Machine-learning estimates, not calculations

At the ML-r²SCAN+rVV10 level, Rb2O(111) on a Ga2Te5(100) substrate shows a work of separation of 0.38 J/m².
According to ML-r²SCAN+rVV10, Ti3AlC(100) on a Sr(10-11) substrate has a work of separation of 1.5 J/m².
According to ML-r²SCAN+rVV10, ScB2(11-20) on a NbGa3(112) substrate has a work of separation of 3.3 J/m².
According to ML-r²SCAN+rVV10, hexagonal La(0001) on a Cr5B3(112) substrate has a work of separation of 3.47 J/m².
At the ML-r²SCAN+rVV10 level, YbSi2(11-21) on an YGe(111) substrate shows a work of separation of 2.18 J/m².
According to ML-r²SCAN+rVV10, K(110)/LaPO4(001) (remark: this method failed a lab check: a work of adhesion's change between two substrates) has a work of separation of 0.61 J/m².
According to ML-r²SCAN+rVV10, CaO(100) on a MgSb2O6(101) substrate has a work of separation of 1 J/m².
According to ML-r²SCAN+rVV10, TiAl(101)/SnO(001) (remark: this method failed a lab check: a work of adhesion's change between two substrates) has a work of separation of 1.04 J/m².